scandium vanadium oxide ScVO3 in No. 148, (01-12)-oriented surface | ML-DFT-r2SCAN | ionisation energy 3.47 eV
Ag4PbP12 in P21/c, P on Ag's site, in the growth that favours it most | ML-r2SCAN with HSE06 band edges (remark: further charges may be stable) | midgap formation energy 1.38 eV
Na4Li4CO6 in No. 1 | ML-DFT-r2SCAN | shear modulus G 29.6 GPa
TlHgI3 in Pnma | ML-DFT-HSE06 | predicted band gap E_g 2.40 eV